ML estimates for materials that may not exist.

Formula; Space group; Functional; Electron-phonon resistivity at 300 K [uOhm cm]
hexagonal MoZnP₂; P6₃/mmc; ML-r2SCAN; 45
TiPt3Bi8; P2/m; ML-r2SCAN; 34
tetragonal SnTe₄; P4/mcc; ML-PBEsol + spin-orbit coupling; 66
tetragonal V₇Si; I4/mmm; ML-r2SCAN; 91
Y4GaSn; C2/c; ML-PBEsol + spin-orbit coupling; 129
orthorhombic Ti₂ZrN₃; Cmcm; ML-r2SCAN; 32
monoclinic La₉Sc₃Sn₃GeAs₄; Pm; ML-PBEsol; 159
Na3Zr4Se7; C2/m; ML-r2SCAN; 146